Estimated by a model fitted to DFT

| Formula | Theory | Remark | Interface separation energy [J/m²] |
|---|---|---|---|
| Pm3̄m HoTl (110) grown on Pm3̄m Fe₄N (100) | ML-estimated r2SCAN+rVV10 | - | 3.09 |
| P6₂22 NbSi₂ (0001) grown on P6₃22 Ni₃N (112̄1) | ML-estimated r2SCAN+rVV10 | - | 4.17 |
| Pbcn W2C(111) on P63/mmc Lu(0001) | ML-estimated r2SCAN+rVV10 | - | 4.09 |
| Pbcn Rh2O3(010) on P63/mmc LiO(11-20) | ML-estimated r2SCAN+rVV10 | - | 2.29 |
| P21/m Ir4Si5(001) on I4/mmm Pt2Si(101) | ML-estimated r2SCAN+rVV10 | - | 3.21 |
| Fm-3m Ag(110) on R-3c Ni3C(10-14) | ML-estimated r2SCAN+rVV10 | - | 2.94 |
| P6/mmm YSi₂ (101̄0) grown on Pmn2₁ Cu₂CdSiS₄ (010) | ML-estimated r2SCAN+rVV10 | this method failed a lab check: work of separation | 0.71 |
| Fm3̄m PtIn₂ (111) grown on P6₃mc ZnS (0001)A | ML-estimated r2SCAN+rVV10 | this method failed a lab check: work of separation | 0.9 |